Machine-learning estimates, not calculations

crystal  space group  case  functional  result
monoclinic HfO2  P2_1/c  Zr–Te complex (Zr_{Hf}–Te_{O})  surrogate hybrid DFT (HSE06)  binding energy (neutral defects, energy released on pairing) 0.16 eV
4H-SiC  -  Cu–Sn complex (Cu_{i}–Sn_{C})  estimated hybrid DFT (HSE06)  binding energy (neutral defects, energy released on pairing) 0.35 eV
BN  F-43m  Si on B's site next to interstitial Be  ML-predicted hybrid DFT (HSE06)  binding energy (Si_{B}^0 + Be_{i}^0 -> (Si_{B}–Be_{i})^0, energy released on pairing) 1.51 eV
alpha-Al2O3  R-3c  As on O's site next to Hf on Al's site  ML-predicted hybrid DFT (HSE06)  binding energy (Fermi level at the valence band maximum, energy released on pairing) -1.46 eV
β-Si3N4  -  Be–B complex (Be_{i}–B_{Si})  surrogate hybrid DFT (HSE06)  binding energy (B_{Si}^-1 + Be_{i}^+2 -> (B_{Si}–Be_{i})^+1, energy released on pairing) 2.41 eV
bixbyite In2O3  Ia-3  N on O's site next to interstitial Ni  ML-hybrid DFT (HSE06)  binding energy (N_{O}^+4 + Ni_{i}^+2 -> (N_{O}–Ni_{i})^+6, energy released on pairing) -2.46 eV
AlAs  -  F–Nb complex (F_{i}–Nb_{Al})  ML-predicted hybrid DFT (HSE06)  binding energy (Fermi level at the valence band maximum, energy released on pairing) -0.04 eV
Si  -  complex of a vanadium interstitial and substitutional In  ML-predicted hybrid DFT (HSE06)  binding energy (neutral defects, energy released on pairing) 1.54 eV
quartz (SiO2)  P3_221  Cu–vacancy complex (Cu_{i}–Vac_{O})  ML-estimated hybrid DFT (HSE06)  binding energy (Vac_{O}^+2 + Cu_{i}^+2 -> (Vac_{O}–Cu_{i})^+4, energy released on pairing) -2.41 eV
monoclinic ZrO2  P21/c  Nb on Zr's site next to S on O's site  ML-predicted hybrid DFT (HSE06)  binding energy (Fermi level at the host's own trapped hole's level, energy released on pairing) -0.82 eV
GaN  -  F–S complex (F_{i}–S_{N})  ML-estimated hybrid DFT (HSE06)  binding energy (neutral defects, energy released on pairing) 3.19 eV
zinc-blende SiGe  F-43m  B on Ge's site next to P on Si's site, an ordered alloy  ML-estimated hybrid DFT (HSE06)  binding energy (B_{Ge}^-1 + P_{Si}^+1 -> (B_{Ge}–P_{Si})^0, energy released on pairing) 0.23 eV
monoclinic Ga2O3  -  H–Na complex (H_{i}–Na_{Ga})  surrogate hybrid DFT (HSE06)  binding energy (Na_{Ga}^0 + H_{i}^+1 -> (Na_{Ga}–H_{i})^+1, energy released on pairing) 0.83 eV
AlN  -  Sr–Ga complex (Sr_{Al}–Ga_{Al})  ML-hybrid DFT (HSE06)  binding energy (Fermi level at the valence band maximum, energy released on pairing) 0.05 eV
cubic Y2O3  -  O–C complex (O_{i}–C_{O})  surrogate hybrid DFT (HSE06)  binding energy (C_{O}^-2 + O_{i}^-2 -> (C_{O}–O_{i})^-4, energy released on pairing) -1.09 eV
C  Fd-3m  Ge on C's site next to a vacancy of C  surrogate hybrid DFT (HSE06)  binding energy (Ge_{C}^0 + Vac_{C}^0 -> (Ge_{C}–Vac_{C})^0, energy released on pairing) 6.32 eV
GaAs  -  Zn–Hf complex (Zn_{Ga}–Hf_{Ga})  ML-hybrid DFT (HSE06)  binding energy (Fermi level in the middle of the gap, energy released on pairing) 0.32 eV
MgO  Fm-3m  N on O's site next to P on O's site  ML-estimated hybrid DFT (HSE06)  binding energy (Fermi level at the conduction band minimum, energy released on pairing) -0.26 eV
ZnTe  -  H–Nb complex (H_{i}–Nb_{Zn})  ML-predicted hybrid DFT (HSE06)  binding energy (Nb_{Zn}^0 + H_{i}^-1 -> (Nb_{Zn}–H_{i})^-1, energy released on pairing) 0.32 eV
HfSiO4  I41/amd  Cd on Si's site next to interstitial Cu  surrogate hybrid DFT (HSE06)  binding energy (Cd_{Si}^-1 + Cu_{i}^+2 -> (Cd_{Si}–Cu_{i})^+1, energy released on pairing) 1.91 eV
wurtzite BeO  P63mc  Ge on Be's site next to Si on Be's site  surrogate hybrid DFT (HSE06)  binding energy (Ge_{Be}^0 + Si_{Be}^+2 -> (Ge_{Be}–Si_{Be})^+2, energy released on pairing) 0.12 eV
sinoite (Si2N2O)  -  Mg–Ba complex (Mg_{Si}–Ba_{Si})  ML-estimated hybrid DFT (HSE06)  binding energy (neutral defects, energy released on pairing) 2.38 eV